Approximate values from a learned model for materials that may not exist.

Compound; Theory; Remark; Result
cubic CaO(100)/monoclinic InNbO4(010) interface; ML-r2SCAN+rVV10 with HSE06 band edges; -; Ev(CaO) - Ev(InNbO4) 0.9 eV
cubic PbTiO3(100)/cubic BaZrO3(100) interface; ML-r2SCAN+rVV10 with HSE06 band edges; -; Ev(PbTiO3) - Ev(BaZrO3) 0.9 eV
orthorhombic Ca3SiO(100)/cubic BP(110) interface; ML-r2SCAN+rVV10 with HSE06 band edges; -; Ev(Ca3SiO) - Ev(BP) 1.3 eV
monoclinic SrBi2O4(100)/orthorhombic Na3AgO2(001) interface; ML-r2SCAN+rVV10 with HSE06 band edges; -; Ev(SrBi2O4) - Ev(Na3AgO2) -1.6 eV
R3m MoS2(0001) on R-3m CdCN2(01-12); ML-r2SCAN+rVV10 with HSE06 band edges; -; Ev(MoS2) - Ev(CdCN2) -0.1 eV
Fm-3m NaBr(100) on P63/mmc BN(0001), fit 2; ML-r2SCAN+rVV10 with HSE06 band edges; -; Ev(NaBr) - Ev(BN) 0.0 eV
trigonal Te(10-10)/orthorhombic CaTiO3(010) interface; ML-r2SCAN+rVV10 with HSE06 band edges; -; Ev(Te) - Ev(CaTiO3) 2.6 eV
half-Heusler TaRuSb(110)/cubic GaP(110) interface; ML-r2SCAN+rVV10 with HSE06 band edges; -; Ev(TaRuSb) - Ev(GaP) 0.5 eV
orthorhombic MgB4(100)/cubic NaCl(100) interface; ML-r2SCAN+rVV10 with HSE06 band edges; -; Ev(MgB4) - Ev(NaCl) 5.0 eV
Fm-3m SrO(100) on Fm-3m NaH(100); ML-r2SCAN+rVV10 with HSE06 band edges; -; Ev(SrO) - Ev(NaH) -0.2 eV
cubic Ca3BiN(110)/hexagonal CdS(11-20) interface; ML-r2SCAN+rVV10 with HSE06 band edges; -; Ev(Ca3BiN) - Ev(CdS) 2.4 eV
orthorhombic NaAlF4(010)/cubic MgTe2(100) interface; ML-r2SCAN+rVV10 with HSE06 band edges; -; Ev(NaAlF4) - Ev(MgTe2) -4.7 eV
trigonal La2O2Se(01-11)/tetragonal SrAu2O4(110) interface; ML-r2SCAN+rVV10 with HSE06 band edges; -; Ev(La2O2Se) - Ev(SrAu2O4) 1.1 eV
monoclinic ZnV2O6(10-1)/cubic Sc2O3(100) interface; ML-r2SCAN+rVV10 with HSE06 band edges; -; Ev(ZnV2O6) - Ev(Sc2O3) -0.1 eV
orthorhombic CaZrO3(100)/cubic RbH(100) interface; ML-r2SCAN+rVV10 with HSE06 band edges; -; Ev(CaZrO3) - Ev(RbH) -1.2 eV
X1-La2SiO5(100)/SiO2(110) [I-42d] interface; ML-r2SCAN+rVV10 with HSE06 band edges; -; Ev(La2SiO5) - Ev(SiO2) 1.9 eV
P63/mmc BN(0001) on R-3c GaBO3(10-14); ML-r2SCAN+rVV10 with HSE06 band edges; -; Ev(BN) - Ev(GaBO3) 2.7 eV
tetragonal CuInS2(101)/rhombohedral Bi2Te3(0001) interface; ML-r2SCAN+rVV10 with HSE06 band edges; -; Ev(CuInS2) - Ev(Bi2Te3) 0.0 eV
rock-salt KF(100)/tetragonal Ca4As2O(101) interface; ML-r2SCAN+rVV10 with HSE06 band edges; -; Ev(KF) - Ev(Ca4As2O) -6.2 eV
trigonal SnSe2(0001)/cubic SiGe(110) interface, lattice match 2; ML-r2SCAN+rVV10 with HSE06 band edges; -; Ev(SnSe2) - Ev(SiGe) -0.6 eV
R-3m CdCl2(0001) on C2221 BaNb2O6(010); ML-r2SCAN+rVV10 with HSE06 band edges; -; Ev(CdCl2) - Ev(BaNb2O6) -1.2 eV
cubic CaF2(110)/cubic ZnSe(110) interface; ML-r2SCAN+rVV10 with HSE06 band edges; -; Ev(CaF2) - Ev(ZnSe) -4.7 eV
tetragonal Ba2SnO4(001)/hexagonal YCuO2(11-22) interface, lattice match 2; ML-r2SCAN+rVV10 with HSE06 band edges; -; Ev(Ba2SnO4) - Ev(YCuO2) -1.4 eV
monoclinic HfSe3(001)/Ge3P4(10-10) [P31c] interface; ML-r2SCAN+rVV10 with HSE06 band edges; -; Ev(HfSe3) - Ev(Ge3P4) -0.5 eV
orthorhombic HfGeTe4(010)/monoclinic GdNbO4(110) interface; ML-r2SCAN+rVV10 with HSE06 band edges; 4f levels left out; Ev(HfGeTe4) - Ev(GdNbO4) 2.0 eV
monoclinic V2O5(001)/cubic GaSb(111)A interface; ML-r2SCAN+rVV10 with HSE06 band edges; -; Ev(V2O5) - Ev(GaSb) -2.5 eV
rock-salt LiF(100)/hexagonal ZnS(10-10) [4H polytype] interface, lattice match 3; ML-r2SCAN+rVV10 with HSE06 band edges; -; Ev(LiF) - Ev(ZnS) -3.9 eV
CaFe2O4-type SrY2O4(001)/orthorhombic Zn2SnO4(100) [spinel (110)] interface; ML-r2SCAN+rVV10 with HSE06 band edges; -; Ev(SrY2O4) - Ev(Zn2SnO4) -0.1 eV
P42/mbc PdSe(001) on R-3m La2GeI2(0001); ML-r2SCAN+rVV10 with HSE06 band edges; -; Ev(PdSe) - Ev(La2GeI2) -0.2 eV
hexagonal AlN(11-20)/hexagonal WSe2(0001) interface; ML-r2SCAN+rVV10 with HSE06 band edges; -; Ev(AlN) - Ev(WSe2) -1.5 eV
C2/c BiVO4(11-1) on Pmc21 AlInN2(100) [wurtzite (11-20)]; ML-r2SCAN+rVV10 with HSE06 band edges; -; Ev(BiVO4) - Ev(AlInN2) -0.8 eV
tetragonal SnO2(101)/rhombohedral Sr2NI(0001) interface; ML-r2SCAN+rVV10 with HSE06 band edges; -; Ev(SnO2) - Ev(Sr2NI) -1.9 eV